Calculated results with some random noise added

With approximate hybrid DFT (HSE06), we obtain for a pair made of tungsten incorporated on the hafnium sublattice and yttrium incorporated on the zirconium sublattice in monoclinic ordered Hf0.5Zr0.5O2 in Pc, #7 (compositionally ordered alloy) an association energy (energy released on pairing) for (W_Hf–Y_Zr)′′′ from W_Hf′′ + Y_Zr′ of -0.56 eV. With approximate hybrid DFT (HSE06), we obtain for a pair made of magnesium incorporated on the hafnium sublattice and tantalum incorporated on the hafnium sublattice in monoclinic HfO2 an association energy (energy released on pairing) for Fermi level in the middle of the gap of 0.66 eV.